Read every value below as a machine-learned estimate of what the stated method would give, not as a calculation or measurement. Some random noise has been added.

Checked the ML-r2SCAN segregation energy (negative when the best interface site is more stable than a site inside the semiconductor) for gallium substituting for Si at an interface site in the TiO2/Si(001) stack (remark: an idealized interface; a learned potential made the glass) and got about -0.28 eV.
Method: ML-r2SCAN; property: relaxed work of separation (impurity left on the energetically preferred surface); structure: RuAl(110) deposited over fluorine impurities at 2.5e14 cm⁻² on WC-terminated W2C(110) (remark: not checked against measurements); value: 2.7 J/m^2.
ML-r2SCAN+rVV10 predicts the relaxed work of separation (cost per unit area of detaching the film, with the impurity on the more favourable face) for Cu(111) deposited over 4.1 hydrogen atoms per square nanometre on TiSi-terminated Ti5Si3(10-11) (remark: this method has passed no lab check, and failed one on pairs that react) to be about 2.6 J/m^2.
Going by ML-HSE06, the binding energy E_b (neutral defects, positive if bound) for the Pt–B complex (Pt_i–B_i) in cubic boron arsenide (F-43m) should be 1.3 eV.
Going by ML-HSE06, the pairing energy for neutral pair from neutral constituents (energy released on pairing) for Zr at an interstitial site adjacent to Na at an interstitial site in Si should be 0.9 eV.
The ML-r2SCAN number for the segregation energy per dopant atom of one sulfur atom in place of a host Si atom at the SiGe(110) face beneath a layer of NiSi (remark: an idealized interface) is -2.1 eV.
With ML-HSE06, the pair binding energy (energy released on pairing) for neutral pair from neutral constituents for a substitutional molybdenum impurity at the indium site paired with a substitutional sodium impurity at the gallium site in CuAu-type InGaAs2 (ordered alloy) is about 0.9 eV.
[ML-HSE06] The E_bind (neutral defects, positive if bound) for a pair made of a S-for-O substitution and a Bi-for-In substitution in bixbyite indium(III) oxide is 0.3 eV.
As for the Sb(0001)-on-La2SiO5(100) interface carrying 1.0e15 carbon atoms per square centimetre (remark: not checked against measurements), the relaxed film-substrate work of separation with ML-r2SCAN comes out at 0.0 J/m^2.
Note on a Ga–Na defect pair (Ga_Si–Na_Ge) in zinc-blende SiGe (ordered arrangement of the alloy atoms): pairing energy (neutral pair from neutral constituents, positive means attraction) with ML-HSE06 is about 1.1 eV.
The entry for the Pd_{Al}–v_{As} pair in AlAs records the ML-HSE06 E_b for neutral pair from neutral constituents (> 0 is attractive) as 2.2 eV.
The ML-HSE06 data give the binding energy (positive if they attract) (between neutral defects) for interstitial W adjacent to substitutional Zr on the B site (W_i–Zr_B) in h-BN as 1.69 eV.
The ML-r2SCAN+rVV10 value of the relaxed work of separation for Sc(0001) in contact with TaN-terminated ε-TaN-structured TaN(0001) across an interface containing 1.3e15 chlorine atoms per square centimetre (remark: this method has passed no lab check, and failed one on pairs that react) is 0.7 J/m^2.
